Learned estimates of DFT results for materials that may not exist (not simulated directly):

Calculations on the InGaSb (In content 18.75%)/GaAsP (P content 56.25%) heterojunction (substrate: GaAs(001)) with ML-HSE06 with spin–orbit coupling (remark: this method failed a lab check) yield a hole barrier from the first layer into the second of 1.4 eV.